# Values estimated by a neural network

Cu2(AsO4)Cl (space group P21/m) was studied in ML-r2SCAN and HSE06, where its static dielectric constant ε0 equals 8.4.
Within ML-r2SCAN+rVV10, a Bi2O2Te(103) (I4/mmm)/Xe(100) (Fm-3m) junction (remark: this method failed a lab check) is found to have an interface separation energy of 0.18 J m-2.
Within ML-r2SCAN+rVV10, CrIn4Br7 (space group No. 12) is found to have an average electron effective mass of 3.5 m_0.
NbN(100)/1L GaTe was studied in ML-r2SCAN+rVV10, where its unrelaxed interfacial cleavage energy equals 0.86 J m-2.
Ag3NbS4 (space group No. 215) (at 300 K) was studied in ML-r2SCAN, where its isotope-pure lattice thermal conductivity (LTC) equals 2.03 W/m-K.
Within ML-HSE06, BaLa2Se2S2 (space group No. 62) is found to have a predicted bandgap energy of 2.37 eV.
InZnAl (space group No. 216) was studied in ML-r2SCAN, where its shear modulus equals 19.5 GPa.
Sr3FeNbO7 (space group No. 107) was studied in ML-r2SCAN+U and HSE06, where its static dielectric constant ε0 equals 47.1.
the CoAl(110)–Li3PO4(110) interface was studied in ML-r2SCAN+rVV10 (remark: this method failed a lab check), where its work of interfacial separation per unit area equals 0.49 J m-2.
amorphous As44Ga9Ge13S34 was studied in ML-r2SCAN+D3 (remark: a learned potential made the glass), where its formation energy per atom (ΔEf) equals -0.15 eV/atom.
Within ML-r2SCAN+rVV10, Tl2MnS2 (space group Ibam) (at 300 K) is found to have an isotope-pure lattice thermal conductivity (LTC) of 0.63 W/m-K.
the Bi(0001)–MgWO4(010) interface was studied in ML-r2SCAN+rVV10 with HSE06 band edges, where its n-type Schottky barrier equals 1.09 eV.